Compound; Symmetry; Functional; Bulk modulus B [GPa]
NaMn5P3; #62; ML-r2SCAN; 66
TbBi2SbO6; #13; ML-r²SCAN+U; 56
Mg3Ni2In2; #166; ML-r2SCAN; 71
Rb3SbTe3Se; R3m; ML-r²SCAN+rVV10; 13.5
VCrCoP2O8F5; #2; ML-r²SCAN+U; 53
Ra2NpO5; C2/c; ML-r2SCAN; 82
In2SiP; #99; ML-r2SCAN; 57
MnZrN2; #194; ML-r2SCAN; 194